Values estimated by a neural network (not simulated directly).

compound	symmetry	method	interband ε2 (1 eV)
FeV$_{2}$Sb$_{2}$	P2$_{1}$/c	ML-DFT-r2SCAN	29.5
Sc$_{3}$LaSbS$_{3}$	P$\bar{6}$m2	ML-r2SCAN+rVV10	20.0
In$_{2}$SrLa$_{6}$	C2/m	ML-DFT-r2SCAN	43.5
Sc4BiAsSe2	P2/m	ML-DFT-r2SCAN	8.0